Values estimated by a neural network (not simulated directly):

With ML-DFT-r2SCAN, we obtain for a Ge2O40S10Ti3(110) slab (P4_2/nmc, #137) (from the bulk band edges) an ionization potential of 9.57 eV. Calculations on a CsDyS2(10-10) slab (P6_3/mmc, #194) (from the bulk band edges) with ML-DFT-r2SCAN (remark: 4f levels left out) yield an ionization potential of 4.49 eV. With ML-DFT-HSE06, we obtain for a Cd2MgO3(0001) slab (P-3m1, #164) (from the bulk band edges) an ionization potential of 6.09 eV. With ML-r2SCAN+U, we obtain for a Ba2O13Zr6(20-1) slab (C2/m, #12) (from the bulk band edges) an ionization potential of 2.96 eV. With ML-DFT-r2SCAN, we obtain for an AlBr4Rb(201) slab (P4/mbm, #127) (from the bulk band edges) an ionization potential of 7.23 eV. With ML-DFT-r2SCAN, we obtain for the (110) surface of CsNiCl3 (I4/mcm) (from the bulk band edges) an ionization potential of 6.36 eV. Calculations on the (010) surface of RbAg2VSe3S (P1) (from the bulk band edges) with ML-DFT-r2SCAN yield an ionization potential of 5.05 eV. With ML-DFT-HSE06, we obtain for a Ba2GeSe2Te2(001) slab (P2_1/m, #11) (from the bulk band edges) an ionization potential of 3.95 eV. With ML-DFT-r2SCAN, we obtain for the (010) surface of Cu2FeGeTe4 (Pmn21) (from the bulk band edges) an ionization potential of 4.70 eV. With ML-DFT-HSE06, we obtain for a MgO3Ti(010) slab (C2/c, #15) (from the bulk band edges) an ionization potential of 7.89 eV. With ML-DFT-r2SCAN, we obtain for an AgH3V(10-11) slab (R-3, #148) (from the bulk band edges) an ionization potential of 4.61 eV. With ML-r2SCAN+rVV10, we obtain for a Sb2SeTe2(01-111) slab (R-3m, #166) (from the bulk band edges) an ionization potential of 4.57 eV. Calculations on a CHOF3(100) slab (Cmc2_1, #36) (from the bulk band edges) with ML-r2SCAN+rVV10 yield an ionization potential of 9.11 eV. With ML-DFT-HSE06, we obtain for a Ba2F2GeTe2(114) slab (P-4m2, #115) (from the bulk band edges) an ionization potential of 4.02 eV. With ML-DFT-HSE06, we obtain for a Ba2O4Ti(101) slab (Pnma, #62) (from the bulk band edges) an ionization potential of 5.94 eV. Calculations on an O9Si4Sr(11-22) slab (P-6c2, #188) (from the bulk band edges) with ML-DFT-HSE06 yield an ionization potential of 8.67 eV. Calculations on a Cl6Cs2Pt(110) slab (Fm-3m, #225) (from the bulk band edges) with ML-r2SCAN+rVV10 yield an ionization potential of 7.36 eV. Calculations on the (10-17) surface of Nd2OSeF2 (R-3m) (from the bulk band edges) with ML-DFT-r2SCAN (remark: 4f levels left out) yield an ionization potential of 5.46 eV. With ML-DFT-HSE06, we obtain for a K3O8ScV2(100) slab (P2_1/m, #11) (from the bulk band edges) an ionization potential of 6.13 eV. With ML-DFT-HSE06, we obtain for a CaF9Pd3(10-1) slab (Cc, #9) (from the bulk band edges) an ionization potential of 8.23 eV. Calculations on a K3NaO4Ti(10-1) slab (P2_1/c, #14) (from the bulk band edges) with ML-DFT-HSE06 yield an ionization potential of 4.65 eV. With ML-r2SCAN+rVV10, we obtain for an AlBaCaLaSe5(021) slab (Fmmm, #69) (from the bulk band edges) an ionization potential of 5.18 eV. With ML-DFT-HSE06, we obtain for a BiCoO6Sr2(130) slab (I4/m, #87) (from the bulk band edges) an ionization potential of 6.53 eV. With ML-r2SCAN+rVV10, we obtain for a CdTe4Zn3(114) slab (P-4m2, #115) (from the bulk band edges) an ionization potential of 5.37 eV.